| Formula | Space group | System | Theory | Remark | Result |
|---|---|---|---|---|---|
| R3m MoS2(0001) on Fm-3m K2O(110) | - | - | ML-r2SCAN+rVV10 | this method failed a lab check | work per unit area to separate the interface into two free surfaces 0.5 J/m² |
| Zr2Sc3Al4Cu3 | #147 | (02-21) surface | ML-r2SCAN+rVV10 | - | work function 3.8 eV |